Rough figures, taken from calculations and perturbed at random

HfZrO4 (Pc), one Ta atom in place of a host Hf atom and La occupying one Zr site on neighbouring sites, an ordered alloy | approximate HSE06 (remark: the host may rearrange around La_Zr–Ta_Hf(+2)) | location of ε(+2/+1) above the valence band edge 0.17 eV
monoclinic HfO2, substitutional nitrogen on the oxygen sublattice paired with nitrogen replacing an oxygen atom | approximate HSE06 | ε(+3/+2) − E_V 2.34 eV